Nb2Rh5 (Cmmm) was studied in ML-DFT-r2SCAN, where its stiffness coefficient c11 equals 426 GPa.
Cu2Ge (P-1) was studied in ML-DFT-r2SCAN, where its minimum unscreened plasma frequency equals 5.45 eV.
an Os(0001) coating on rutile-structured TiO2(101) was studied in ML-r2SCAN+rVV10 (remark: this method failed a lab check), where its Young's contact angle equals 123 deg.
orthorhombic Ca16Cu6PdSc8Se2 (Immm) was studied in ML-DFT-r2SCAN, where its reflection dip wavelength λ_dip equals 442 nm.
rhombohedral Bi3S6Tb (R-3) was studied in ML-r2SCAN+rVV10, where its vibrational free energy at 100 K equals 21.8 meV/atom.
orthorhombic AuMg2RhSn4 (Amm2) was studied in ML-DFT-r2SCAN, where its stiffness coefficient c33 equals 116 GPa.
Within ML-DFT-r2SCAN, PtAsO4 (I41md) is found to have a universal anisotropy index A^U of 3.7.
Within ML-DFT-r2SCAN, trigonal Bi2ErNbTa2Ti2 (P3m1) is found to have a stiffness coefficient c12 of 88 GPa.
Within ML-DFT-r2SCAN, hexagonal Al4C38Si30U (P63/m) is found to have an electron polaron effective mass of 1.24 m_e.
Within ML-r2SCAN+rVV10, monoclinic As4La2PrZr (P2/m) is found to have a stiffness coefficient c11 of 149 GPa.
Within ML-DFT-r2SCAN, the (53-2) surface of K2NiP4O12 (Cc) is found to have an estimated forbidden gap width at the crystal surface of 2.98 eV.
SnCu2F6 (P42/mnm) was studied in ML-DFT-HSE06, where its mass per unit volume equals 4.74 g/cm³.